Learned estimates of DFT results for materials that may not exist:

Ga4GeSb2S (I-42m) | ML-r2SCAN meta-GGA | isotropic average of the lattice thermal conductivity tensor at 300 K without isotopic disorder (phonon Boltzmann equation, r2SCAN meta-GGA): 8.7 W/m·K